| Crystal | Symmetry | Case | Functional | Result |
|---|---|---|---|---|
| (100) monoclinic PtSn2H surface | P2/c | - | an ML model of the study of adsorption in HSE06 (starting from r²SCAN's structures) | DFT-HSE06 adsorption energy of atomic hydrogen 0.06 eV |
| InCTe | P-6m2 | (11-20) surface | ML-RPBE | RPBE adsorption energy of C 4.03 eV |
| (010) monoclinic Ca6CuAg5 surface | P2/m | - | ML-RPBE | DFT-RPBE OH adsorption energy -1.77 eV |
| (101) orthorhombic Sc3Ir4Al surface | Pmmm | - | ML-DFT (r2SCAN) | CO adsorption energy (r2SCAN) -2.47 eV |
| hexagonal zirconium dialuminide (ZrAl2) | P6/mmm | (10-11) face | ML-RPBE | RPBE adsorption energy of H -0.45 eV |
| Ca3V13Ir3O40 | Cm | (201) surface | ML-DFT (r2SCAN) | H2O adsorption energy (r2SCAN) -1.52 eV |
| (100) triclinic Pd8BiSe2 surface | P-1 | - | ML-DFT (r2SCAN) | E_ads(Cl) from r2SCAN -0.62 eV |
| (013) orthorhombic Cr6BN3 surface | Amm2 | - | ML-RPBE | RPBE adsorption energy of H -0.55 eV |
| (210) cubic MnZr4S8 surface | F-43m | - | an ML model of the study of adsorption in HSE06+D4 (starting from r²SCAN+rVV10's structures) | ΔE_ads of S (HSE06-D4) -0.74 eV |
| (10-14) rhombohedral Ta3Sb2 surface | R-3c | - | ML-RPBE | DFT-RPBE CO adsorption energy -1.79 eV |
| orthorhombic trithorium tetranitride (Th3N4) | Pnma | (100) face | ML-RPBE | RPBE adsorption energy of H -0.32 eV |
| (101) monoclinic Sr2W2N5 surface | C2/m | - | ML-RPBE | RPBE adsorption energy of N 0.36 eV |
| WCoNiRu | Pmmm | (112) surface | ML-DFT (r2SCAN) | E_ads(H) from r2SCAN -0.88 eV |
| Y2Ti3Ge4 | P21/c | (100) surface | ML-DFT (r2SCAN) | E_ads(O) from r2SCAN -2.56 eV |
| Hf3B2 | R-3c | (10-10) surface | ML-DFT (r2SCAN) | E_ads(N) from r2SCAN -3.10 eV |
| (11-20) hexagonal Co2CuGe3 surface | P6_3cm | - | an ML model of the study of adsorption in HSE06 (starting from r²SCAN's structures) | HSE06 adsorption energy of H2O -0.47 eV |